Within ML-r2SCAN+rVV10, 1L MoSe₂ in contact with Tl(0001) is found to have an unrelaxed interfacial cleavage energy of 0.48 J/m^2. 1L HfSe₂ in contact with NbN(100) was studied in ML-r2SCAN+rVV10, where its unrelaxed interfacial cleavage energy equals 1.27 J/m^2. 1L MoSi₂N₄ in contact with Cr(100) was studied in ML-r2SCAN+rVV10, where its unrelaxed interfacial cleavage energy equals 1.27 J/m^2. Within ML-r2SCAN+rVV10, 1L MoS₂ in contact with RuO₂(110) is found to have an unrelaxed interfacial cleavage energy of 0.41 J/m^2. Within ML-r2SCAN+rVV10, monolayer PdS2 on NbN(100) is found to have an unrelaxed interfacial cleavage energy of 2.51 J/m^2. Within ML-r2SCAN+rVV10, 1L GaTe in contact with TaN(100) is found to have an unrelaxed interfacial cleavage energy of 1.34 J/m^2. 1L α-In₂Se₃ (octahedral In down) in contact with Sb(0001) was studied in ML-r2SCAN+rVV10, where its unrelaxed interfacial cleavage energy equals 0.29 J/m^2. 1L PdS₂ in contact with W(111) was studied in ML-r2SCAN+rVV10, where its unrelaxed interfacial cleavage energy equals 5.79 J/m^2. 1L Bi₂Te₃ in contact with Ta₂Se was studied in ML-r2SCAN+rVV10, where its unrelaxed interfacial cleavage energy equals 0.30 J/m^2. Within ML-r2SCAN+rVV10, monolayer SnS on TiTe2 is found to have an unrelaxed interfacial cleavage energy of 0.33 J/m^2. Within ML-r2SCAN+rVV10, monolayer antimonene on Hf(0001) is found to have an unrelaxed interfacial cleavage energy of 1.93 J/m^2. 1L MoSi₂N₄ in contact with VS₂ was studied in ML-r2SCAN+rVV10, where its unrelaxed interfacial cleavage energy equals 0.32 J/m^2. Within ML-r2SCAN+rVV10, 1L α-In₂Se₃ (tetrahedral In down) in contact with RhTe₂ is found to have an unrelaxed interfacial cleavage energy of 0.28 J/m^2. Within ML-r2SCAN+rVV10, monolayer WSi2N4 on Sn(101) is found to have an unrelaxed interfacial cleavage energy of 0.29 J/m^2. Within ML-r2SCAN+rVV10, 1L ZrSe₂ in contact with TiC(100) is found to have an unrelaxed interfacial cleavage energy of 0.54 J/m^2. 1L WSi₂N₄ in contact with Pt₃Sn(111) was studied in ML-r2SCAN+rVV10, where its unrelaxed interfacial cleavage energy equals 0.48 J/m^2.